# Neural-network predictions for real and hypothetical materials

Within ML-r2SCAN with HSE06 band edges, the AlN(10-10)–Pt<sub>3</sub>Zn interface (remark: this method failed a lab check) is found to have an electron barrier height of 3.35 eV.
Pm-3m TmMg(110) on Pnma MoO3(100) was studied in ML-r2SCAN+rVV10 with HSE06 band edges (remark: this method failed a lab check; 4f levels left out), where its electron barrier height equals 0.17 eV.
Within ML-r2SCAN meta-GGA, a (133)-oriented orthorhombic BaBeSiCN<sub>4</sub> surface in Fddd, no. 70 is found to have a surface energy γ of 0.91 J/m2.
tetragonal CsHg<sub>4</sub>Cl<sub>9</sub> in I4<sub>1</sub>/a, no. 88 was studied in ML-r2SCAN+U+rVV10 (remark: without LO-TO splitting), where its highest Γ-point phonon frequency equals 315 cm⁻¹.
TiO<sub>2</sub>(101) [I4<sub>1</sub>/amd] on top of M'-GdTaO<sub>4</sub>(001), fit 3 was studied in ML-r2SCAN+rVV10 with HSE06 band edges (remark: 4f levels left out), where its valence-band offset (film minus the substrate) equals 0.26 eV.
Within ML-r2SCAN meta-GGA, a (201)-oriented orthorhombic MnRhSi surface in Pnma, no. 62 is found to have a surface energy γ of 1.88 J/m2.
GaAs0.5625P0.4375/Si0.65625Ge0.34375 on Ge(110) was studied in ML-HSE06 + spin-orbit coupling (remark: this method failed a lab check), where its conduction-band offset (second layer minus the first layer) equals -0.38 eV.
The (001) surface of Cr2O(TaO4) in C2/c was studied in ML-r2SCAN+U+rVV10, where its ionization potential equals 5.00 eV.
Within ML-r2SCAN meta-GGA, the AlAs(110)–In interface is found to have a specific interface energy γ<sub>i</sub> of 0.49 J/m2.
hexagonal InAl<sub>3</sub>Te<sub>4</sub> in P6<sub>3</sub>mc, no. 186 was studied in ML-HSE06 hybrid DFT, where its ε<sub>∞</sub> equals 7.24.
Within ML-r2SCAN+D3, amorphous Si<sub>25</sub>Sb<sub>6</sub>Se<sub>69</sub> (remark: a learned potential made the glass) is found to have a predicted E<sub>gap</sub> (excl. tail states) of 2.12 eV.
The (101) surface of La4Y3Co2 in P4mm was studied in ML-r2SCAN meta-GGA, where its electron work function equals 2.86 eV.
the AlP(110)–Pt<sub>3</sub>Te<sub>4</sub> interface was studied in ML-r2SCAN meta-GGA, where its specific interface energy γ<sub>i</sub> equals 0.55 J/m2.
ZnIn2P2S in Pba2 was studied in ML-r2SCAN+rVV10, where its shear modulus μ equals 31.9 GPa.
The (021) surface of Na2GeSe3 in P21/c was studied in ML-r2SCAN meta-GGA, where its surface energy γ equals 0.24 J/m2.
fcc Th(100) on a TiSi2-type RuAl<sub>2</sub>(001) substrate was studied in ML-r2SCAN+rVV10 with HSE06 band edges (remark: this method failed a lab check), where its electron barrier height equals 0.78 eV.
Within ML-r2SCAN with HSE06's shift, amorphous 67.5SiO<sub>2</sub>·27.8B<sub>2</sub>O<sub>3</sub>·4.6P<sub>2</sub>O<sub>5</sub> (remark: a learned potential made the glass; this method failed a lab check) is found to have a predicted band gap energy by the Tauc method of 8.10 eV.
La2InSbO7 in Imma was studied in ML-r2SCAN meta-GGA, where its hole eff. mass equals 1.42 m_e.
tetragonal MgF<sub>2</sub>(110) on top of cubic GaAs(100), fit 2 was studied in ML-r2SCAN+rVV10 with HSE06 band edges, where its valence-band offset (film minus the substrate) equals -6.74 eV.
tetragonal EuMnAsF in P4/nmm, no. 129 was studied in ML-HSE06 hybrid DFT, where its predicted electronic band gap equals 1.16 eV.
amorphous 90HfO<sub>2</sub>·10PbO was studied in ML-r2SCAN meta-GGA (remark: a learned potential made the glass), where its static dielectric constant equals 19.8.
Within ML-r2SCAN meta-GGA, tetragonal AlZrTaO<sub>6</sub> in P4<sub>2</sub>nm, no. 102 is found to have an electron effective mass of 1.54 m_e.
largely disordered Bi3Zr on amorphous HfO2 was studied in ML-r2SCAN meta-GGA (remark: a learned potential made the glass), where its rigid work of separation equals 1.14 J/m2.
amorphous Sb<sub>15</sub>P<sub>27</sub>Se<sub>37</sub>S<sub>21</sub> was studied in an ML model of a learned potential, where its mass per unit volume equals 3.89 g/cm^3.